ML estimates for possibly hypothetical materials.

When MnAg$_2$S$_2$ (P$\bar{3}$m1) is calculated with ML-r²SCAN, the conduction-band effective mass is 0.211 m₀. When C16H14OSe (Pc) is calculated with ML-r²SCAN+rVV10, the conduction-band effective mass is 4.9 m₀. When Li$_2$Cr$_2$NpO$_6$ (C2/m) is calculated with ML-r²SCAN+U, the conduction-band effective mass is 4.2 m₀. When Rb2SrEuBi2 (P-4m2) is calculated with ML-r²SCAN+rVV10, the conduction-band effective mass is 0.32 m₀.